ML estimates for real and hypothetical materials (not first-principles results):

[ML-r2SCAN meta-GGA] BaMgZnO₃ (No. 63): electron effective mass = 0.38 electron masses